Estimates, from a fitted model

Columns: ML-estimated ionization energy [electron-volts]; ML-estimated Debye characteristic temperature [K]; ML-estimated thermal conductivity k [W/(m K)]; ML-estimated E_g [eV]; ML-estimated bulk modulus [GPa]
GeH$_{6}$CBr$_{3}$N$_{3}$, 6.94 183 1.22 3.63 10
Dy3Zn3As5, 4.70 279 2.02 0.65 68
CaB$_{5.94}$Br$_{0.06}$, 3.94 834 23.8 1.32 160
Ba$_{3}$Er$_{2}$Si$_{3}$P$_{8}$, 4.16 309 1.78 1.22 59
BaTiHgS$_{4}$, 6.45 198 0.69 2.43 32
SbNiS$_{3}$, 5.74 250 2.02 1.01 41
SrTi$_{0.97}$Nb$_{0.03}$O$_{3}$, 7.00 513 8.8 3.18 170
SrC$_{18}$S$_{10}$F$_{5}$, 6.30 212 2.37 2.32 11